Estimates, from a fitted model

For each compound: ML-estimated Young's modulus [gigapascals]; ML-estimated energy of formation [eV atom⁻¹]; ML-estimated atomic volume Ω [Å³]; ML-estimated bulk modulus [gigapascals]; ML-estimated polycrystalline shear modulus [gigapascals]
TbAgSe2: 63 -1.36 24.8 56 24
CYb2: 64 -0.34 21.8 58 26
NdAgSO: 100 -2.14 18.06 83 40
Nb0.25V0.75N (space group Fm-3m): 376 -1.14 9.42 274 150
KLa3Ge3N6: 136 -0.96 16.34 101 55
B2C2Sc: 273 -0.54 9.22 129 110
Hf2SnOs (space group P63/mmc): 184 -0.59 19.11 168 69
Ti2Y: 77 -0.03 22.0 72 30